Machine-learning estimates, not calculations

Crystal & Space group & System & Theory & Remark & Result \\
\hline
C-type Sc$_{2}$O$_{3}$ & - & gallium-for-oxygen substitution neighboring a tungsten-for-scandium substitution & ML-estimated DFT-HSE06 & shallow levels aren't counted & transition level above valence band (+3/+2) 2.18 eV \\
HfO2 & Pca21 & N migration by the vacancy mechanism, polar orthorhombic, on O's site, paired with a vacancy of O, charge +3 & ML-estimated DFT-HSE06 & - & migration barrier 1.34 eV \\
HfZrO$_{4}$ & Pc, monoclinic & interstitial beryllium atom neighboring an interstitial hydrogen atom, alloy in an ordered configuration & ML-DFT-HSE06 & - & binding energy (positive if they attract) (Be_i(+2) + H_i(-1) → Be_i–H_i(+1)) 0.85 eV \\
cassiterite (SnO$_{2}$) & - & silver-for-tin substitution neighboring an interstitial copper atom & estimated DFT-HSE06 & - & binding energy (positive if they attract) (Ag_Sn(0) + Cu_i(+2) → Ag_Sn–Cu_i(+2)) 1.4 eV \\
beta-Si$_{3}$N$_{4}$ & - & lithium-for-silicon substitution neighboring a nitrogen vacancy defect & surrogate DFT-HSE06 & - & binding energy (positive if they attract) (between neutral defects) 5.32 eV \\
zinc-blende AlAs & F-43m & As on Al's site next to N on As's site & surrogate DFT-HSE06 & - & binding energy (positive if they attract) (As_Al(0) + N_As(0) → As_Al–N_As(0)) 0.93 eV \\
zinc-blende CdTe & - & gallium-for-cadmium substitution neighboring an interstitial iron atom & estimated DFT-HSE06 & - & binding energy (positive if they attract) (Fermi level at mid-gap) -0.1 eV \\
4H-SiC & - & chlorine-for-silicon substitution neighboring an interstitial fluorine atom & ML-estimated DFT-HSE06 & shallow levels aren't counted & transition level above valence band (+1/0) 1.91 eV \\
wurtzite AlN & - & arsenic-for-nitrogen substitution neighboring a lithium-for-aluminum substitution & surrogate DFT-HSE06 & shallow levels aren't counted & transition level above valence band (+4/+3) 0.69 eV \\
Al$_{2}$O$_{3}$ & R$\bar{3}$c, rhombohedral & manganese interstitial migration, corundum, charge state +2 & estimated DFT-r2SCAN & - & migration barrier 3.57 eV \\
hexagonal La$_{2}$O$_{3}$ & - & zirconium-for-lanthanum substitution neighboring an interstitial nitrogen atom & ML-DFT-HSE06 & shallow levels aren't counted & transition level above valence band (+3/+2) 1.84 eV \\
zinc-blende ZnS & F-43m & Be on Zn's site next to interstitial S & ML-predicted DFT-HSE06 & - & binding energy (positive if they attract) (between neutral defects) 0.71 eV \\
cubic Y$_{2}$O$_{3}$ & Ia$\bar{3}$, cubic & nitrogen-for-oxygen substitution neighboring an interstitial sodium atom & estimated DFT-HSE06 & - & binding energy (positive if they attract) (N_O(+2) + Na_i(+1) → N_O–Na_i(+3)) -0.45 eV \\
beta-Ga$_{2}$O$_{3}$ & C2/m, monoclinic & carbon-for-gallium substitution neighboring a hafnium-for-gallium substitution & ML-DFT-HSE06 & - & binding energy (positive if they attract) (between neutral defects) 0.39 eV \\
alpha-quartz SiO$_{2}$ & P3$_{2}$21, trigonal & selenium-for-oxygen substitution neighboring an interstitial carbon atom & surrogate DFT-HSE06 & shallow levels aren't counted & transition level above valence band (+2/+1) 2.26 eV \\
rock-salt MgO & - & germanium-for-magnesium substitution neighboring a lithium-for-magnesium substitution & estimated DFT-HSE06 & - & binding energy (positive if they attract) (Fermi level at the valence band's top) 0.6 eV \\
sinoite (Si$_{2}$N$_{2}$O) & - & lanthanum-for-silicon substitution neighboring a selenium-for-oxygen substitution & surrogate DFT-HSE06 & - & binding energy (positive if they attract) (between neutral defects) 1.46 eV \\
bixbyite In2O3 & Ia-3 & Be on In's site next to Sn on In's site & surrogate DFT-HSE06 & - & binding energy (positive if they attract) (between neutral defects) 1.89 eV \\
romarchite (SnO) & - & iron-for-tin substitution neighboring a tungsten-for-tin substitution & surrogate DFT-HSE06 & - & binding energy (positive if they attract) (Fe_Sn(0) + W_Sn(+1) → Fe_Sn–W_Sn(+1)) 0.18 eV \\
cubic GaSb & - & carbon-for-antimony substitution neighboring the gallium self-interstitial & ML-predicted DFT-HSE06 & - & binding energy (positive if they attract) (between neutral defects) 1.56 eV \\
zincite (ZnO) & - & silver-for-zinc substitution neighboring a beryllium-for-zinc substitution & ML-estimated DFT-HSE06 & - & binding energy (positive if they attract) (Ag_Zn(0) + Be_Zn(0) → Ag_Zn–Be_Zn(0)) 0.32 eV \\
c-BAs & - & aluminum-for-boron substitution neighboring a zirconium-for-boron substitution & ML-estimated DFT-HSE06 & - & binding energy (positive if they attract) (Al_B(0) + Zr_B(+1) → Al_B–Zr_B(+1)) -0.04 eV \\
GaP & F$\bar{4}$3m, cubic & tin interstitial migration, zinc-blende, charge state 0 & ML-estimated DFT-HSE06 & - & migration barrier 0.82 eV \\
InGaZnO$_{4}$ & P2/m, monoclinic & aluminum-for-indium substitution neighboring an aluminum-for-indium substitution, alloy in an ordered configuration & ML-DFT-HSE06 & - & binding energy (positive if they attract) (between neutral defects) -0.11 eV \\
tungstenite (WS$_{2}$) & P6$_{3}$/mmc, hexagonal & fluorine-for-sulfur substitution neighboring a gallium-for-sulfur substitution & surrogate DFT-HSE06 & - & binding energy (positive if they attract) (F_S(0) + Ga_S(-1) → F_S–Ga_S(-1)) 0.92 eV \\
diamond-cubic Ge & Fd-3m & Cl on Ge's site next to Te on Ge's site & ML-estimated DFT-HSE06 & - & binding energy (positive if they attract) (Cl_Ge(-1) + Te_Ge(+2) + 2 e⁻ → Cl_Ge–Te_Ge(-1)) 1.97 eV \\
wurtzite GaN & - & gallium divacancy & estimated DFT-HSE06 & - & binding energy (positive if they attract) (between neutral defects) 1.22 eV \\
BN & F-43m & C on B's site next to interstitial Ni & ML-estimated DFT-HSE06 & - & binding energy (positive if they attract) (C_B(0) + Ni_i(0) → C_B–Ni_i(0)) 2.01 eV \\
zinc-blende SiGe & F$\bar{4}$3m, cubic & beryllium-for-germanium substitution neighboring a phosphorus-for-silicon substitution, alloy in an ordered configuration & surrogate DFT-HSE06 & - & binding energy (positive if they attract) (between neutral defects) 2.02 eV \\
tetragonal SrTiO$_{3}$ & - & silicon-for-titanium substitution neighboring a titanium vacancy defect & ML-DFT-HSE06 & - & binding energy (positive if they attract) (Si_Ti(0) + v_Ti(-4) → Si_Ti–v_Ti(-4)) 0.19 eV \\
Si & Fd$\bar{3}$m, cubic & vacancy-assisted diffusion of substitutional chromium on silicon sites, diamond-cubic, charge state -1 & estimated DFT-r2SCAN & - & migration barrier 1.48 eV \\
m-ZrO$_{2}$ & - & beryllium-for-zirconium substitution neighboring a silicon-for-oxygen substitution & ML-predicted DFT-HSE06 & shallow levels aren't counted & transition level above valence band (+2/0) 3.43 eV \\